Compound, Space group, Case, Functional, Remark, Result
YBa2Sn, P63/mmc, -, ML-r2SCAN meta-GGA, -, density of states at the Fermi level 0.62 per eV per atom
Pt2Si(112) on a Sn2S3(001) substrate, -, -, ML-r²SCAN+rVV10, -, interface dipole potential 0.51 eV
La2AuZnSi2, Pmm2, -, ML-r2SCAN meta-GGA, -, bulk modulus of elasticity 85 GPa
Na2NpO4, Pnma, -, ML-r²SCAN shifted to the HSE06 gap, -, Abbe value 24.8
Ni3Rh2Al3, P-62m, -, ML-r2SCAN meta-GGA, -, ρλ along the worst axis 15.6 ×10⁻¹⁶ Ω m²
MgCrSi4O10, P4/ncc, -, ML-r²SCAN+U, -, C11 207 GPa
Ta3Ag5, P4/mmm, -, ML-r2SCAN meta-GGA, -, formation energy with SOC 0.11 eV atom⁻¹
Ho(OH)2Cl, P2_1/m, -, ML-r²SCAN+rVV10, -, vibrational Helmholtz energy A_vib at 200 K 128.4 meV per atom
Ni2B2W2O11, P2, at 300 K, ML-r²SCAN+U, -, median lifetime of the phonons responsible for heat conduction 15.0 ps
Sr3HfP2O9, C2, -, ML-r²SCAN+U shifted to the HSE06 gap, -, direct absorption onset at α = 10 μm⁻¹ 4.80 eV
GeSe, P6_3/mmc, -, ML-r²SCAN+rVV10, -, spectral reflectance R(λ) at 650 nm 49.6 %
CaAlAsO6, P-31c, -, ML-r2SCAN meta-GGA, -, DOS-weighted average phonon frequency ωav 440 cm^-1
CaBi2Rh, Cmcm, -, ML-r2SCAN meta-GGA, -, smallest principal value of unscreened ħω_p 2.53 eV
Mo2Si, P6_3/mmc, -, ML-r2SCAN meta-GGA, -, DOS-weighted average phonon frequency ωav 238 cm^-1
Gd2MoPRhO10, P-1, at 300 K, ML-r2SCAN meta-GGA, -, four-phonon percentage of the total scattering rate of heat-carrying phonons 10.3
NdCoSi, P4/nmm, -, ML-r2SCAN meta-GGA, -, bulk modulus of elasticity 67 GPa
Tc3Co13, Amm2, -, ML-r2SCAN meta-GGA, -, maximum local magnetic moment 1.95 Bohr magnetons
Ba2NdSiBiO7, P2_1, -, ML-r2SCAN meta-GGA, -, combined IR intensity of all vibrational modes 9843 km/mol
ZrNb5Ni3Sb3, P4mm, -, ML-r2SCAN meta-GGA, -, spectral reflectance R(λ) at 650 nm 53.6 %
RaAgAs4, Pm, -, ML-r²SCAN+rVV10, -, R_min at the reflectivity dip 33.8 %
AtMg2O4, P-62c, -, ML-r2SCAN meta-GGA, -, mean imaginary part of the interband dielectric function from 800 to 2500 nm 0.1
Hf2Mg24Ta4Cu3, P2_1/c, -, ML-r2SCAN meta-GGA, -, cohesive energy (E_coh) 2.81 eV atom⁻¹
Ba2OTe, Pmn2_1, -, ML-r²SCAN+rVV10, -, predicted volume deformation potential of the band gap aV 1.58 eV
NV6Mo, Amm2, -, ML-r2SCAN meta-GGA, "probably metallic, and in good metals electrons carry most of the heat", minimum lattice thermal conductivity 1.39 W/mK